{"formula": "Sc2CoPdAg4", "sg": "Amm2", "xc": "ML-r²SCAN", "absorption cross section per unit volume of a small sphere in water from 400 to 700 nm [μm²/μm³]": 16.8}